Machine-learning estimates, not calculations

compound & space group & case & theory & remark & result \\
\hline
bixbyite In2O3 & - & C_O-K_In pair & ML-estimated HSE06 & shallow levels aren't counted & +4/+2 charge-state transition energy above the VBM 1.79 eV \\
orthorhombic Si2N2O & - & Ba substituting for Si paired with C replacing a N atom & ML-estimated HSE06 & - & binding energy for Ba_Si(-1) + C_N(0) → Ba_Si–C_N(-1) 0.95 eV \\
baddeleyite-type HfO2 & - & F occupying one O site paired with one C atom in an interstitial position at nearest-neighbour distance & ML-predicted HSE06 & shallow levels aren't counted & +3/+2 thermodynamic level (from VBM) 2.6 eV \\
h-BN & P63/mmc & nearest-neighbor pair of a Cl atom at an interstitial site and Mg substituting for B & estimated HSE06 & shallow levels aren't counted & 0/-2 thermodynamic level below the CBM 1.07 eV \\
wurtzite AlN & - & Mg on Al's site next to interstitial Na & ML-predicted HSE06 & - & binding energy of the +1 complex 0.3 eV \\
4H-SiC & P63mc & Al on Si's site next to Cl on C's site & surrogate HSE06 & - & fixed-charge binding energy (q = -1) 0.91 eV \\
rutile SnO2 & - & N on O's site next to Se on O's site & ML-HSE06 & shallow levels aren't counted & CBM-referenced depth of ε(+2/+1) 1.6 eV \\
silicon & - & Ag on Si's site next to interstitial Mn & surrogate HSE06 & - & neutral binding energy 2.03 eV \\
wurtzite GaN & - & complex of one Cr atom in an interstitial position and one Fe atom in place of a host Ga atom at nearest-neighbour separation & surrogate HSE06 & - & binding energy with the Fermi level at mid-gap 0.97 eV \\
α-Al2O3 & - & C replacing an O atom paired with a vacancy on the Al site & ML-estimated HSE06 & - & complex binding energy, C_O(+2) + v_Al(-3) → C_O–v_Al(-1) 4.04 eV \\
zinc-blende ZnSe & - & N on Se's site next to Sb on Zn's site & ML-predicted HSE06 & - & neutral-state association energy 2.86 eV \\
zinc-blende GaAs & F-43m & nearest-neighbour configuration of an interstitial Li atom and C at a site normally held by Ga & surrogate HSE06 & shallow levels aren't counted & location of ε(+2/0) above the valence band edge 0.79 eV \\